Surrogate-model predictions for real and hypothetical materials:

Y2WO6 [P212121], interstitial H by ML-HSE06 (remark: further charges may be stable) => acceptor ionization energy (−/0) 4.6 eV
SnZrO4 [Cmmm], missing Sn atom (v_Sn) by ML-r2SCAN with HSE06 band edges (remark: further charges may be stable) => acceptor ionization energy (−/0) 1.5 eV
Sc2W3O12 [Pbcn], F on O's site by ML-HSE06 (remark: further charges may be stable) => acceptor ionization energy (−/0) 5.4 eV
AgIn5Se8 [P-42m], Se-on-In antisite (Se_In) by ML-HSE06 (remark: further charges may be stable) => acceptor ionization energy (−/0) 0.7 eV
Li2Ba2NpS5 [C2/m], S-on-Np antisite (S_Np) by ML-DD-RSH-CAM (remark: further charges may be stable) => acceptor ionization energy (−/0) 1.9 eV
Rb2Pd3O4 [Fddd], Pd-on-Rb antisite (Pd_Rb) by ML-DD-RSH-CAM (remark: further charges may be stable) => acceptor ionization energy (−/0) 2.3 eV
InNbO3 [Cc], N substitutional on O (N_O) by ML-HSE06 (remark: further charges may be stable) => acceptor ionization energy (−/0) 0.1 eV
BaCuScTe2Se [Cmcm], Rb substitutional on Ba (Rb_Ba) by ML-r2SCAN+rVV10 with HSE06 band edges (remark: further charges may be stable) => acceptor ionization energy (−/0) 0.0 eV
SiO2 [Cc], B on Si's site by ML-HSE06 (remark: further charges may be stable) => acceptor ionization energy (−/0) 1.9 eV
Ca2PtSnO6 [P2_1/c], Al substitutional on Sn (Al_Sn) by ML-r2SCAN with HSE06 band edges (remark: further charges may be stable) => acceptor ionization energy (−/0) 0.4 eV
Y3O3Se [R-3], Pt substitutional on Y (Pt_Y) by ML-r2SCAN with HSE06 band edges (remark: further charges may be stable) => acceptor ionization energy (−/0) 0.4 eV
ordered CdTe0.8S0.2 [Imm2], Zn substitutional on Cd (Zn_Cd) by ML-r2SCAN+rVV10 with HSE06 band edges (remark: further charges may be stable) => acceptor ionization energy (−/0) 1.8 eV